# Surrogate-model predictions for real and hypothetical materials

FrNi2Te3 (P-3m1, No. 164) | ML-r2SCAN+rVV10 | effective hole mass: 1.1 mₑ
KNa2In9Se12 (P-4m2) | ML-r2SCAN+rVV10 | effective hole mass: 1.0 mₑ
MnSrSbO6 (C2/c, No. 15) | ML-r2SCAN+U | effective hole mass: 6 mₑ
Hf(P2S6)2 (I4_1/a, No. 88) | ML-HSE06 with spin-orbit coupling where it matters, averaged at 300 K, over all directions | average hole effective mass (HSE06): 3 mₑ
Cu2HgSnSeS3 (Cm, No. 8) | ML-HSE06 with spin-orbit coupling where it matters, averaged at 300 K, over all directions | average hole effective mass (HSE06): 0.8 mₑ
Ba3MnCu8Te6S3 (P21/c) | ML-r²SCAN | effective hole mass: 0.7 mₑ
Fr2LiCo2MoF12 (Fm-3m, No. 225) | ML-r2SCAN+U | effective hole mass: 19 mₑ
Cs3Ba2NpSe6 (C2/m, No. 12) | ML-r2SCAN+rVV10 | effective hole mass: 7 mₑ
KNa2BiI6 (R3, No. 146) | ML-r2SCAN+rVV10 | effective hole mass: 6 mₑ
C12H13Te2N (P-1, No. 2) | ML-r2SCAN+rVV10 | effective hole mass: 3 mₑ
YCuZnS2 (P3m1, No. 156) | ML-r²SCAN | effective hole mass: 0.6 mₑ
calcium-ferrite-type CaCo2O4 | ML-r²SCAN | effective hole mass: 6 mₑ
AuI3Cl4 (Imm2, No. 44) | ML-r2SCAN+U+rVV10 | effective hole mass: 1.6 mₑ
Ga34H22Te4 (C2/m, No. 12) | ML-r2SCAN+rVV10 | effective hole mass: 0.6 mₑ
LiPuO2 (P2_1/c, No. 14) | ML-r²SCAN | effective hole mass: 12 mₑ
LiYO2 (P2_1/c, No. 14) | ML-r²SCAN | effective hole mass: 2.1 mₑ
Y4Mn2Si3Ge9Te26 (P-1, No. 2) | ML-r2SCAN+rVV10 | effective hole mass: 1.4 mₑ
Ca4MgCuMoWO12 (P-1, No. 2) | ML-r²SCAN | effective hole mass: 8 mₑ
C19H16F4O (P-1, No. 2) | ML-r2SCAN+rVV10 | effective hole mass: 12 mₑ
RaTe (Fm-3m, No. 225) | ML-r2SCAN+rVV10 | effective hole mass: 0.8 mₑ
C3Ag4N2O2 (C2/c, No. 15) | ML-r2SCAN+rVV10 | effective hole mass: 1.0 mₑ
HfW3Cl10 (Cmc21) | ML-r2SCAN+rVV10 | effective hole mass: 12 mₑ
C2O2N2Br2 (P2_1/c, No. 14) | ML-r2SCAN+rVV10 | effective hole mass: 5 mₑ
Gd2Mo3O12 (P2_13, No. 198) | ML-r²SCAN | effective hole mass: 32 mₑ